{"compound": "CuNaCaF6", "space_group": "No. 15", "method": "ML-r2SCAN", "elastic constant (C66) [GPa]": 26.4}
{"compound": "ZrAl2Nb3", "space_group": "P4/mmm", "method": "ML-r2SCAN", "elastic constant (C66) [GPa]": 73.8}